Neural-network predictions for materials that may not exist.

compound  space group  theory  result
Cd$_6$Ag$_4$Bi$_3$Cl$_{25}$  P2$_1$/c  ML-r2SCAN and r2SCAN+rVV10  ion-clamped dielectric constant 3.87
YLiCr2O8  I-4  ML-HSE06  ion-clamped dielectric constant 4.20
NiO$_2$ (nickel dioxide)  P$\bar{3}$m1  ML-r2SCAN+U+rVV10 and HSE06  ion-clamped dielectric constant 9.0
Ti$_3$(PO$_4$)$_2$  P2$_1$/c  ML-r2SCAN+U and HSE06  ion-clamped dielectric constant 3.38
ZnRh$_2$O$_4$ (zinc rhodium oxide)  P4$_2$/mbc  ML-HSE06  ion-clamped dielectric constant 5.80
ZnSnAsP  I2$_1$2$_1$2$_1$  ML-r²SCAN  ion-clamped dielectric constant 12.0
Te$_4$S$_2$O$_{13}$  Pm  ML-HSE06  ion-clamped dielectric constant 3.72
olivine manganese orthogermanate  -  ML-HSE06, on the structure from r2SCAN+U  ion-clamped dielectric constant 3.52
LiBH4  P63mc  ML-r²SCAN  ion-clamped dielectric constant 2.41
Zn$_2$ScGaS$_5$  Cmc2$_1$  ML-HSE06  ion-clamped dielectric constant 5.51
Ca4PtO6  R-3c  ML-HSE06  ion-clamped dielectric constant 4.04
Zr$_6$Al$_3$B$_3$Pb$_3$O$_{26}$  P4/nmm  ML-HSE06  ion-clamped dielectric constant 4.40
AgFe$_3$(SO$_4$)$_2$(OH)$_6$  C2  ML-HSE06  ion-clamped dielectric constant 3.34
Mn$_2$SrSb$_2$  P3m1  ML-HSE06  ion-clamped dielectric constant 9.7
RaPtH$_3$  C2/c  ML-r²SCAN  electronic contribution to the dielectric constant from r2SCAN 6.40
CsK$_3$Bi$_2$O$_5$  P2$_1$  ML-r2SCANh  ion-clamped dielectric constant 3.10
Hf$_8$O$_{13}$  R$\bar{3}$  ML-HSE06, on the structure from r2SCAN+U  ion-clamped dielectric constant 6.24
MgZr$_2$Sc$_2$Pb$_4$O$_{16}$  P$\bar{3}$1m  ML-HSE06  ion-clamped dielectric constant 4.73
NaScGe2O6  C2/c  ML-HSE06  ion-clamped dielectric constant 3.07
Sc2AlP3O12  Cc  ML-HSE06  ion-clamped dielectric constant 2.74
AuScP$_2$S$_6$  P$\bar{3}$1c  ML-r²SCAN  electronic contribution to the dielectric constant from r2SCAN 6.20
Zn$_3$Pb$_2$F$_{18}$  P2$_1$/c  ML-r2SCAN+rVV10 and HSE06  ion-clamped dielectric constant 2.77
HgGa$_4$O$_7$  Pmn2$_1$  ML-r²SCAN  ion-clamped dielectric constant 3.66
RbYP4O12  P21/c  ML-r²SCAN  electronic contribution to the dielectric constant from r2SCAN 2.54